# Predictions of a model fitted to DFT for known or invented materials (not simulated directly)

We ran ML-DFT-r2SCAN on largely disordered HfLa on amorphous ZrO2 with 2 O/nm² between them (remark: a learned potential made the glass; this method failed a lab check) and found that its effective metal work function is 3.45 eV. When Ga2Ru2Mg (#127) is calculated with ML-DFT-r2SCAN, the elastic shear modulus is 79 GPa. When the (010) surface of PdCa2 (Pnnm) is calculated with ML-DFT-r2SCAN, the surface energy is 0.64 J m-2. When Al3Sc(111)/B-type pentoxide-structured Ta2O5(111) is calculated with ML-r2SCAN+rVV10 (remark: this method failed a lab check), the interfacial work of separation is 1.22 J m-2. We ran ML-r2SCAN+rVV10 on the (01-12) surface of Rb3Y2HfS6 (R-3m) and found that its surface energy is 0.52 J m-2. When HgMgS2 (#115) is calculated with ML-GW (G₀W₀@r2SCAN), the estimated band gap is 2.42 eV. When Sn3P4Au (#51) is calculated with ML-DFT-r2SCAN, the elastic shear modulus is 34.8 GPa. We ran ML-DFT-r2SCAN on TcNi2O4 (#139) and found that its incompressibility is 195 GPa. We ran ML-DFT-r2SCAN on neutral V_In in In2Co2Ge (#164) (In-rich) and found that its defect formation enthalpy ΔHf is 1.32 eV. When SnZnSrTe2Se2 (#40) is calculated with ML-r2SCAN and r2SCAN+rVV10, the high-frequency relative permittivity is 7.18. We ran ML-HSE06 + spin-orbit coupling on In0.375Ga0.625As/In0.125Al0.1875Ga0.6875As on In0.375Al0.625As(001) (remark: this method failed a lab check) and found that its VBO (first layer − the second layer) is 0.04 eV. We ran ML-HSE06 + spin-orbit coupling on MgSe/Cd0.125Mg0.875Se on GaSb(001) (remark: this method failed a lab check) and found that its VBO (first layer − the second layer) is -0.14 eV. When Cu2SrAs2 (#1) is calculated with ML-DFT-r2SCAN, the electrical resistivity at 300 K is 53 micro-ohm cm. When Nb2O5 (P63/m) is calculated with ML-r2SCAN+D4, the elastic shear modulus is 28.6 GPa. We ran ML-r2SCAN with hybrid band edges on amorphous Dy0.7Zr0.3O1.41N0.16 on Ge (remark: a learned potential made the glass; this method failed a lab check; 4f levels left out) and found that its CBO (insulator − the semiconductor) is 2.29 eV. We ran ML-r2SCAN+U on Cr3AsPdO11 (P2) and found that its mh is 4.7 mₑ.